Surrogate-model predictions

Compound & Space group & Case & Theory & Remark & Result \\
\hline
polar orthorhombic HfO2 & - & Cu on Hf's site next to Sr on Hf's site & estimated HSE06 & shallow levels aren't counted & thermodynamic -4/-5 level above the valence band 3.34 eV \\
beta-Si3N4 & P63/m & C on N's site next to In on Si's site & ML-estimated HSE06 & shallow levels aren't counted & ε(0/-1) − E_V 2.14 eV \\
silicon & - & Sb at a site normally held by Si and the Mn interstitial on neighbouring sites & ML-predicted HSE06 & shallow levels aren't counted & thermodynamic +2/+1 level above the valence band 0.66 eV \\
β-Ga2O3 & - & Hf on Ga's site next to Ni on Ga's site & surrogate HSE06 & shallow levels aren't counted & thermodynamic +1/0 level above the valence band 1.09 eV \\
α-quartz SiO2 & - & Nb_Si substitution paired with an Y_Si substitution & surrogate HSE06 & shallow levels aren't counted & position of the +2/+1 level above the VBM 0.37 eV \\
α-Al2O3 & - & C on Al's site next to interstitial C & ML-predicted HSE06 & shallow levels aren't counted & (-3/-5) level measured from the valence band maximum 7.42 eV \\
HfZrO4 & Pc & Mg on the Hf site next to an extra, interstitial Li atom, an ordered alloy & ML-HSE06 & shallow levels aren't counted & transition level above valence band (+1/-1) 0.91 eV \\
2H-WSe2 & P63/mmc & Ba at a W site next to a P atom occupying a Se site & ML-HSE06 & shallow levels aren't counted & transition level above valence band (-1/-2) 1.17 eV \\
bixbyite Sc2O3 & - & nickel interstitial beside an iron atom at an interstitial site & surrogate HSE06 & shallow levels aren't counted & ε(-1/-2) − E_V 5.49 eV \\
4H-SiC & - & P_Si substitution beside a Bi atom occupying a C site & ML-HSE06 & shallow levels aren't counted & (+2/0) level measured from the valence band maximum 1.89 eV \\
wurtzite AlN & P63mc & nearest-neighbor pair of a Ca_Al substitution and an As_N substitution & ML-HSE06 & shallow levels aren't counted & transition level above valence band (0/-1) 2.34 eV \\
diamond & - & Mg on C's site next to interstitial O & ML-HSE06 & shallow levels aren't counted & transition level above valence band (0/-1) 3.16 eV \\
monoclinic ZrO2 & - & Zn replacing a Zr atom paired with interstitial Cr & ML-predicted HSE06 & shallow levels aren't counted & transition level above valence band (0/-1) 3.31 eV \\
germanium & - & S_Ge-Ni_i complex & estimated HSE06 & shallow levels aren't counted & ε(+1/0) − E_V 0.25 eV \\
B4 ZnO & - & Ag in place of one Zn atom paired with a F_i interstitial & surrogate HSE06 & shallow levels aren't counted & (-1/-2) level measured from the valence band maximum 1.89 eV \\
bixbyite In2O3 & Ia-3 & complex of a single Co interstitial and F at an interstitial site at nearest-neighbour separation & ML-estimated HSE06 & shallow levels aren't counted & location of ε(+1/0) above the valence band edge 2.31 eV \\
InGaZnO4 & P2/m & Ta-on-Zn substitution with the F-on-O substitution as its nearest neighbour, an ordered alloy & estimated HSE06 & shallow levels aren't counted & +3/+2 ionization level above the VBM 2.38 eV \\
ceria (CeO2) & Fm-3m & Mn_Ce-V_O complex & surrogate HSE06 & shallow levels aren't counted & E(+3/+2) − E_VBM 0.93 eV \\
cubic Y2O3 & Ia-3 & Ta in place of one Y atom paired with a Zr atom occupying an Y site & estimated HSE06 & shallow levels aren't counted & thermodynamic charge transition level (+1/0) from the valence band 4.95 eV \\
zinc-blende ZnSe & - & nearest-neighbor pair of a Li_i interstitial and an extra, interstitial iron atom & surrogate HSE06 & shallow levels aren't counted & energy of the +3/+2 transition above the valence band top 0.1 eV \\
bulk hexagonal BN & - & K substituting for B paired with N substituting for B & surrogate HSE06 & shallow levels aren't counted & thermodynamic +2/+1 level above the valence band 0.37 eV \\
cuprite Cu2O & - & complex of lanthanum substituting for copper and oxygen at a copper site & ML-predicted HSE06 & shallow levels aren't counted & energy of the +1/0 transition above the valence band top 1.53 eV \\
wurtzite GaN & - & Br on N's site next to I on N's site & ML-estimated HSE06 & shallow levels aren't counted & thermodynamic charge transition level (+2/0) from the valence band 2.93 eV \\
rhombohedral LaAlO3 & - & Ge_Al-Ta_La complex & surrogate HSE06 & shallow levels aren't counted & transition level above valence band (-1/-2) 5.2 eV \\
zinc-blende GaP & F-43m & nearest-neighbor pair of a Zn_Ga substitution and substitutional antimony on the gallium sublattice & ML-HSE06 & shallow levels aren't counted & ε(+1/-1) referenced to the valence band edge 1.6 eV \\
quartz-type GeO2 & - & Ti in place of one Ge atom beside a Li_Ge substitution & ML-HSE06 & shallow levels aren't counted & transition level above valence band (+1/0) 1.34 eV \\
wurtzite BeO & - & As on Be's site next to Na on Be's site & ML-estimated HSE06 & shallow levels aren't counted & position of the 0/-2 level above the VBM 6.49 eV \\
zinc-blende AlAs & F-43m & tantalum atom occupying an aluminum site paired with a vacancy on the aluminum site & ML-estimated HSE06 & shallow levels aren't counted & +2/+1 level relative to the VBM 0.01 eV \\
Si2N2O & Cmc21 & Zn substituting for Si beside I at a N site & ML-HSE06 & shallow levels aren't counted & transition level above valence band (+2/+1) 0.43 eV \\
zinc-blende GaAs & F-43m & Ag on Ga's site next to Ti on Ga's site & ML-predicted HSE06 & shallow levels aren't counted & (-1/-2) level measured from the valence band maximum 1.24 eV \\
2H-MoS2 & - & interstitial chlorine next to a cobalt interstitial & estimated HSE06 & shallow levels aren't counted & +1/0 charge-state transition energy above the VBM 0.72 eV \\
rock-salt MgO & - & strontium substituting for magnesium beside boron on the magnesium site & ML-HSE06 & shallow levels aren't counted & thermodynamic +1/0 level above the valence band 5.78 eV \\